Machine-learning estimates, not calculations

1. Pnma BiCuS2(100) on Pnma MoO3(100): surrogate r²SCAN+rVV10 work of separation 0.45 J/m²
2. film of trigonal Sc$_{2}$C(10$\bar{1}$0) on orthorhombic BaPdS$_{2}$(110): surrogate r²SCAN+rVV10 (remark: this method failed a lab check: work of separation) work of separation 2.44 J/m²
3. Pnma GeS(001) on P-4m2 HgCdTe2(100) [zincblende (110)]: surrogate r²SCAN+rVV10 work of separation 0.25 J/m²
4. film of tetragonal CuAu(001) on B2 SmRh(111): surrogate r²SCAN+rVV10 work of separation 3.35 J/m²
5. film of cubic SrTe(100) on cubic PbTe(110): surrogate r²SCAN+rVV10 work of separation 0.41 J/m²
6. film of face-centered cubic Pt(111) on rhombohedral Y$_{2}$C(10$\bar{1}$4): surrogate r²SCAN+rVV10 work of separation 4.04 J/m²
7. film of fcc Cu(100) on monoclinic Pd$_{7}$Se$_{2}$(10$\bar{1}$): surrogate r²SCAN+rVV10 work of separation 2.99 J/m²
8. Al3Sc(111) on Zr-ended Zr2SnC(0001) (211 MAX structure): surrogate r²SCAN+rVV10 (remark: this method has passed no lab check, and failed one on pairs that react) work of separation 3.26 J/m²
9. Fm-3m Al(111) on P63/mmc Li3P(0001): surrogate r²SCAN+rVV10 (remark: this method failed a lab check: work of separation) work of separation 0.76 J/m²
10. film of zircon-type TbPO$_{4}$(100) on cubic HfO$_{2}$(111): surrogate r²SCAN+rVV10 work of separation 1.47 J/m²
11. film of monoclinic TaSb$_{2}$(10$\bar{1}$) on cubic VN(100): surrogate r²SCAN+rVV10 work of separation 1.1 J/m²
12. film of cubic NiAl(111) on cubic VN(100): surrogate r²SCAN+rVV10 work of separation 2.3 J/m²
13. Al(001) on TiO2(110) (brookite structure): surrogate r²SCAN+rVV10 (remark: this method failed a lab check: a work of adhesion's change between two substrates) work of separation 1.14 J/m²
14. film of orthorhombic ScGe(111) on trigonal Ho$_{2}$O$_{2}$Se(0001): surrogate r²SCAN+rVV10 (remark: this method failed a lab check: work of separation) work of separation 1.25 J/m²
15. Pm-3m PdCu3(100) on P3121 Te(10-10): surrogate r²SCAN+rVV10 (remark: this method failed a lab check: work of separation) work of separation 1.87 J/m²
16. film of hexagonal Nb$_{4}$AlC$_{3}$(0001) on hexagonal YSi$_{2}$(11$\bar{2}$0): surrogate r²SCAN+rVV10 work of separation 3.21 J/m²
17. CoAl(110) bonded to RuSi(110): surrogate r²SCAN+rVV10 (remark: this method has passed no lab check, and failed one on pairs that react) work of separation 4.22 J/m²
18. film of CsCl-type TbMg(111) on face-centered cubic Pd(100): surrogate r²SCAN+rVV10 work of separation 4.09 J/m²
19. film of Cu3Au-type VIr$_{3}$(100) on cubic La(111): surrogate r²SCAN+rVV10 work of separation 4.21 J/m²
20. CuZn(110) bonded to MoN(10$\bar{1}$1): surrogate r²SCAN+rVV10 (remark: this method has passed no lab check, and failed one on pairs that react) work of separation 2.91 J/m²
21. Sb(0001) bonded to TaSi$_{2}$(0001): surrogate r²SCAN+rVV10 (remark: this method has passed no lab check, and failed one on pairs that react) work of separation 1.22 J/m²
22. Ga(010) bonded to RuB$_{2}$(110): surrogate r²SCAN+rVV10 (remark: this method has passed no lab check, and failed one on pairs that react) work of separation 2.44 J/m²
23. P63/mmc Os(0001) on P6/mmm SrAg5(0001): surrogate r²SCAN+rVV10 work of separation 3.05 J/m²
24. film of cubic LuS(100) on grossite CaAl$_{4}$O$_{7}$(110): surrogate r²SCAN+rVV10 (remark: this method failed a lab check: work of separation) work of separation 1.66 J/m²
25. Pm-3m BaMoO3(110) on Pm-3m NbRh3(100): surrogate r²SCAN+rVV10 work of separation 2.21 J/m²
26. film of hexagonal SrAg$_{5}$(0001) on trigonal Sb$_{2}$Te(0001): surrogate r²SCAN+rVV10 work of separation 1.02 J/m²
27. film of L12 ThRh$_{3}$(100) on monoclinic Ga$_{2}$O$_{3}$(100): surrogate r²SCAN+rVV10 (remark: this method failed a lab check: work of separation) work of separation 1.45 J/m²
28. film of CaCu5-type ThIr$_{5}$(10$\bar{1}$0) on Fe2P-type Pd$_{2}$Si(10$\bar{1}$0): surrogate r²SCAN+rVV10 work of separation 3.83 J/m²
29. film of rhombohedral NiCl$_{2}$(0001) on rhombohedral AlF$_{3}$(01$\bar{1}$2): surrogate r²SCAN+rVV10 work of separation 0.16 J/m²
30. film of face-centered cubic Ag(111) on tetragonal NbP(001): surrogate r²SCAN+rVV10 work of separation 2.89 J/m²
31. film of cubic V$_{3}$Sn(100) on cubic RbI(110): surrogate r²SCAN+rVV10 (remark: this method failed a lab check: work of separation) work of separation 0.55 J/m²
32. film of cubic TaIr$_{3}$(110) on rhombohedral TlErS$_{2}$(0001): surrogate r²SCAN+rVV10 (remark: this method failed a lab check: work of separation) work of separation 1.29 J/m²